At the ML-r²SCAN+rVV10 level, the (11-21) surface of CsLiZrBr6 [P-31c] shows an IP of 6.94 eV.